Estimated by a model fitted to DFT

At the ML-hybrid DFT (HSE06) level, Sc on Al's site next to interstitial Al in wurtzite AlN (space group P63mc) (remark: shallow levels aren't counted) shows an acceptor ionization energy (0/−) of 4.93 eV.

According to surrogate hybrid DFT (HSE06), Fe on Si's site next to Zn on Si's site in diamond cubic Si (space group Fd-3m) has an Eb ((Fe_Si–Zn_Si) (q = -1) from Fe_Si (q = 0) + Zn_Si (q = -1), positive = bound) of 1.13 eV.

At the estimated hybrid DFT (HSE06) level, a tantalum-for-silicon substitution adjacent to a nitrogen-for-oxygen substitution (Ta_Si–N_O) in zircon-type HfSiO₄ shows an Eb ((N_O–Ta_Si) (q = -2) from N_O (q = -1) + Ta_Si (q = -1), positive = bound) of -0.18 eV.

According to estimated hybrid DFT (HSE06), Fe on Ge's site next to interstitial Li in rutile GeO2 (space group P42/mnm) has an Eb ((Fe_Ge–Liᵢ) (q = +2) from Fe_Ge (q = +1) + Liᵢ (q = +1), positive = bound) of -0.2 eV.

According to estimated hybrid DFT (HSE06), a selenium-for-oxygen substitution adjacent to an aluminum-on-oxygen antisite (Se_O–Al_O) in alpha-Al₂O₃ (remark: shallow levels aren't counted) has a (−/3−) level's depth below the conduction band minimum of 0.06 eV.

According to surrogate DFT (r2SCAN), tungsten diffusing interstitially in SiC (space group No. 186) (4H, 3+ charge state) has a migration barrier of 2.5 eV.

At the ML-estimated DFT (r2SCAN) level, Se migration by the interstitial mechanism in GaN (space group P63mc) (wurtzite, charge +2) shows a migration barrier of 1.21 eV.

At the ML-hybrid DFT (HSE06) level, a sulfur-for-nitrogen substitution adjacent to a gallium-for-nitrogen substitution (S_N–Ga_N) in beta-Si₃N₄ shows an Eb (EF at midgap, positive = bound) of 0.48 eV.

At the surrogate hybrid DFT (HSE06) level, a phosphorus-for-hafnium substitution adjacent to a copper-for-hafnium substitution (P_Hf–Cu_Hf) in m-HfO₂ (remark: shallow levels aren't counted) shows a (−/2−) level relative to the valence band maximum of 2.87 eV.

According to ML-hybrid DFT (HSE06), Ge on B's site next to Ge on B's site in BN (space group F-43m) (remark: shallow levels aren't counted) has a (2+/0) level relative to the valence band maximum of 4.47 eV.

According to estimated hybrid DFT (HSE06), a sodium interstitial defect adjacent to a lithium substitutional (Naᵢ–Li_Ge) in alpha-Ge (remark: shallow levels aren't counted) has a (0/2−) level relative to the valence band maximum of 0.26 eV.

According to ML-predicted hybrid DFT (HSE06), a titanium-for-indium substitution adjacent to a niobium-for-indium substitution (Ti_In–Nb_In) in bixbyite In₂O₃ has an Eb (EF at the CBM, positive = bound) of -0.5 eV.

According to surrogate hybrid DFT (HSE06), a manganese-for-zirconium substitution adjacent to a carbon-for-oxygen substitution (Mn_Zr–C_O) in m-ZrO₂ has an Eb ((C_O–Mn_Zr) (q = -1) from C_O (q = +1) + Mn_Zr (q = -2), positive = bound) of 1.56 eV.

According to surrogate DFT (r2SCAN), hafnium diffusing interstitially in Y₃Al₅O₁₂ (space group No. 230) (garnet, 4+ charge state) has a migration barrier of 1.62 eV.

At the ML-predicted DFT (r2SCAN) level, As migration by the vacancy mechanism in NiSi2 (space group Fm-3m) (fluorite-type, on Ni's site, paired with a vacancy of Ni) shows a migration barrier of 3.02 eV.

At the ML-estimated hybrid DFT (HSE06) level, a copper interstitial defect adjacent to a copper interstitial defect (Cuᵢ–Cuᵢ) in hexagonal La₂O₃ (remark: shallow levels aren't counted) shows a (0/2−) level relative to the valence band maximum of 4.72 eV.

According to estimated hybrid DFT (HSE06), a copper-for-gallium substitution adjacent to a calcium-for-gallium substitution (Cu_Ga–Ca_Ga) in zinc-blende GaAs (space group No. 216) has an Eb ((Ca_Ga–Cu_Ga) (q = -2) from Ca_Ga (q = -1) + Cu_Ga (q = -1), positive = bound) of -0.11 eV.

According to surrogate hybrid DFT (HSE06), Sb on Ti's site next to Sr on Ti's site in anatase TiO2 (space group I41/amd) has an Eb ((Sb_Ti–Sr_Ti) (q = +1) from Sb_Ti (q = +1) + Sr_Ti (q = 0), positive = bound) of 0.09 eV.

According to surrogate hybrid DFT (HSE06), Y on Mg's site next to interstitial C in MgO (space group Fm-3m) (remark: shallow levels aren't counted) has a (+/0) level relative to the valence band maximum of 4.03 eV.

At the ML-estimated hybrid DFT (HSE06) level, yttrium diffusing interstitially in ZnTe (space group No. 216) (zinc-blende, 1+ charge state) shows a migration barrier of 1.26 eV.

According to ML-estimated DFT (r2SCAN), strontium diffusing interstitially in Ga₂O₃ (space group No. 12) (β-phase, 2+ charge state) has a migration barrier of 0.85 eV.

According to ML-hybrid DFT (HSE06), a zirconium–hafnium divacancy (Va_Zr–Va_Hf) in ordered Hf₀.₅Zr₀.₅O₂ (space group No. 7) (ordered alloy) (remark: shallow levels aren't counted) has a (2−/3−) level relative to the valence band maximum of 2 eV.

According to surrogate hybrid DFT (HSE06), a manganese interstitial defect adjacent to a rhenium-for-silicon substitution (Mnᵢ–Re_Si) in sinoite (Si₂N₂O) (remark: shallow levels aren't counted) has a (3+/2+) level relative to the valence band maximum of 0.87 eV.

According to ML-hybrid DFT (HSE06), a silicon-for-lanthanum substitution adjacent to an iron-for-aluminum substitution (Si_La–Fe_Al) in rhombohedral LaAlO₃ (remark: shallow levels aren't counted) has a (+/0) level relative to the valence band maximum of 3.23 eV.